At the ML-r2SCAN + spin-orbit coupling level, ZnSrCaP2 in Cmc21, no. 36 shows a conduction spin splitting of 0.0 meV.
According to ML-r2SCAN meta-GGA, ScCoPd2Y2 in Ibam, no. 72 has a mean interband ε2 from 800 to 2500 nm of 35.4.
At the ML-r2SCAN+rVV10 level, Sb4S3 in R-3m shows a vibrational free energy (298 K) of -46 meV/atom.
At the ML-r2SCAN meta-GGA level, ReFrO4 in P-1, no. 2 shows a distance to the next conduction band of 0.00 eV.